Estimated by a model fitted to DFT

{"formula": "wurtzite GaN", "sg": "P63mc", "case": "F on N's site next to interstitial Be", "xc": "ML-predicted HSE", "remark": "shallow levels aren't counted", "E(2+/0) - E_VBM [eV]": 2.94}
{"formula": "tetragonal ZrO₂", "sg": "#137", "case": "Coᵢ diffusion, +3 charge state", "xc": "ML-r²SCAN", "migration barrier [eV]": 2.48}
{"formula": "3C-SiC", "sg": "#216", "case": "Feᵢ diffusion, +3 charge state", "xc": "ML-r²SCAN", "migration barrier [eV]": 2.92}
{"formula": "bixbyite In₂O₃", "case": "Ti_In-Ca_In associate", "xc": "ML-estimated HSE", "complex binding energy (Ca_In⁻ + Ti_In⁺ ⇌ (Ca_In–Ti_In)⁰, isolated defects minus complex) [eV]": 0.57}
{"formula": "2H-WSe2", "sg": "P63/mmc", "case": "Be on W's site next to Ta on W's site", "xc": "surrogate HSE", "remark": "shallow levels aren't counted", "E(0/-) - E_VBM [eV]": 0.22}
{"formula": "o-HfO₂", "sg": "#29", "case": "Fᵢ-Sr_Hf associate", "xc": "estimated HSE", "complex binding energy (Sr_Hf²⁻ + Fᵢ⁻ ⇌ (Sr_Hf–Fᵢ)³⁻, isolated defects minus complex) [eV]": 0.42}
{"formula": "zinc-blende CdTe", "sg": "#216", "case": "diffusion of Cd-site Ta via Cd vacancies, neutral", "xc": "estimated HSE", "migration barrier [eV]": 1.53}
{"formula": "fluorite-type CaF₂", "sg": "#225", "case": "Asᵢ diffusion, -1 charge state", "xc": "ML-predicted r²SCAN", "migration barrier [eV]": 0.62}